Estimates for ideal, clean interfaces

compound	functional	remark	work of interfacial separation [J/m2]
SrMg<sub>2</sub>As<sub>2</sub> (0001) [P-3m1] on Li<sub>3</sub>P (10-10) [P6<sub>3</sub>/mmc]	ML-predicted r2SCAN+rVV10	-	1.2
Pd<sub>3</sub>B (001) [Pnma] on Si<sub>3</sub>Ge (112) [P-4m2] [diamond structure (110)]	ML-predicted r2SCAN+rVV10	this method failed a lab check: work of separation	3